# Output of a DFT surrogate for materials that may not exist

amorphous Si51Ta25Sc24 oxide by ML-r2SCAN meta-GGA (remark: a learned potential made the glass) -> predicted gap with tail states 4.01 eV
amorphous Al55Si45 oxynitride with 18% N by ML-r2SCAN meta-GGA (remark: a learned potential made the glass) -> predicted gap with tail states 3.64 eV
glassy As₀.₃₂Se₀.₃Te₀.₂₁Si₀.₁₇ by ML-r2SCAN+D3 (remark: a learned potential made the glass) -> predicted band gap (tail states excluded) 1.54 eV
glassy Mg₀.₆Sc₀.₂₈Ge₀.₀₈Ti₀.₀₄O₁.₂₆ by ML-HSE06 hybrid DFT (remark: a learned potential made the glass) -> predicted gap with tail states 4.70 eV